{"compound": "monoclinic CrNbO4(2 0 -1) surface", "space_group": "C2/m", "method": "ML-r²SCAN", "ionization potential [eV]": 5.76}